Estimates from a network trained on simulations for known or invented materials:

- Br$_2$Ca$_3$N$_4$O$_{21}$ [R3m, #160]: ML-r2SCAN bulk modulus K 25 GPa